# ML estimates for materials that may not exist (not calculations)

With ML-r2SCAN+U, we obtain for CsRbMg2Cr3O12 [P213] a bulk modulus of 50.9 GPa.
With ML-r2SCAN with HSE06 band edges, we obtain for Nb vacancy in Mg6Nb2AsN9 [I4/mmm] (remark: further charges may be stable) a transition level above valence band (+1/0) of 0.98 eV.